Surrogate-model predictions

* film of barium magnesium tungstate (100) [Fm-3m] on AlGaAs<sub>2</sub>(001) [P-4m2] [zincblende (100)]: ML-r2SCAN+rVV10 work of separation 1.49 J/m²
* film of copper(110) [Fm-3m] on silver(100) [Fm-3m]: ML-r2SCAN+rVV10 work of separation 2.58 J/m²
* film of SrGd<sub>2</sub>O<sub>4</sub>(001) [Pnma] on hafnium oxide (10-1) [P2<sub>1</sub>/c]: ML-r2SCAN+rVV10 work of separation 1.46 J/m²
* Pnma NiSi(001) on Pm-3m YMg(100): ML-r2SCAN+rVV10 work of separation 3.37 J/m²
* film of potassium iodide (100) [Fm-3m] on silver hexafluorotantalate (001) [P4<sub>2</sub>/mcm]: ML-r2SCAN+rVV10 work of separation 0.54 J/m²
* Re(0001) on RuO2(100) (rutile structure): ML-r2SCAN+rVV10 (remark: this method has passed no lab check, and failed one on pairs that react) work of separation 3.71 J/m²
* film of MgAu(110) [Pm-3m] on calcium fluoride (110) [Fm-3m]: ML-r2SCAN+rVV10 (remark: this method failed a lab check: work of separation) work of separation 0.71 J/m²
* CuPd(110)–strontium molybdate (112) interface: ML-r2SCAN+rVV10 (remark: this method failed a lab check: a work of adhesion's change between two substrates) work of separation 0.8 J/m²
* film of Ca<sub>3</sub>AsN(100) [Pnma] on sodium magnesium fluoride (001) [Pnma]: ML-r2SCAN+rVV10 work of separation 0.52 J/m²
* film of La<sub>10</sub>Si<sub>8</sub>O<sub>3</sub>(10-10) [P6/mmm] on titanium dioxide (101) [P4<sub>2</sub>/mnm]: ML-r2SCAN+rVV10 (remark: this method failed a lab check: work of separation) work of separation 1.67 J/m²
* film of cobalt(110) [Fm-3m] on lithium cyanamide (100) [I4/mmm]: ML-r2SCAN+rVV10 (remark: this method failed a lab check: work of separation) work of separation 1.04 J/m²
* platinum(001)–nickel germanide (111) interface: ML-r2SCAN+rVV10 (remark: this method has passed no lab check, and failed one on pairs that react) work of separation 3.99 J/m²